formula, space group, theory, estimated band gap [eV]
AgIn5Nb2, No. 115, ML-r2SCAN, 0.00